Ac3Mn2Co3Pd2O17 (Imma, No. 74)
functional: ML-r²SCAN+U
predicted band gap: 0.6 eV

Be2ZrB2O7 (Pmn21, No. 31)
functional: ML-r²SCAN+rVV10
predicted band gap: 4.4 eV

Ca7LaGdHf7Cl48 (P3)
functional: ML-r²SCAN+rVV10
predicted band gap: 3.7 eV

BaMgAu2Ga2 (I422, No. 97)
functional: ML-r2SCAN
predicted band gap: 0.0 eV

Ni2Mn3O8 (Pmn21, No. 31)
functional: ML-r²SCAN+U
predicted band gap: 1.7 eV

Tl2Pd2O7 (Fd-3m, No. 227)
functional: ML-r²SCAN+rVV10
predicted band gap: 0.9 eV

Ca2TaPt3Si4 (P-4m2)
functional: ML-r2SCAN
predicted band gap: 0.0 eV

Ta7Au7Se8S28O15 (P42/mcm, No. 132)
functional: ML-r2SCAN
predicted band gap: 1.1 eV